Rough figures, taken from calculations and perturbed at random.

The approximate r2SCAN with HSE06 band edges value of the Schottky barrier to the conduction band for the NbN/O-terminated diamond (001) metal-semiconductor junction (remark: this method failed its lab check) is about 3.54 eV.
The approximate r2SCAN with HSE06 band edges result for the Schottky barrier to the conduction band of the TaIr/β-Ga2O3 (010) metal-semiconductor junction (remark: this method failed its lab check) is 0.4 eV.
Q: What is the approximate r2SCAN+rVV10 with HSE06 band edges Schottky barrier to the conduction band for Pnma TiSi(110) on P63/mmc MoSe2(0001) (remark: this method failed a lab check: a barrier's change between two metals on one substrate)? A: 0.21 eV.
With approximate r2SCAN+rVV10 with HSE06 band edges, the Schottky barrier to the conduction band for Al3Sc(111) on SiC(10−10) (4H structure) is 1.56 eV.
For a system consisting of CuAu(101) on SiC(110) (zinc blende structure), the approximate r2SCAN+rVV10 with HSE06 band edges Schottky barrier to the conduction band is about 0.9 eV.
For I4/m Ti5Te4(110) on F-43m BN(110) (remark: this method failed a lab check: a barrier's change between two metals on one substrate), the Schottky barrier to the conduction band at the approximate r2SCAN+rVV10 with HSE06 band edges level of theory is 2.64 eV.
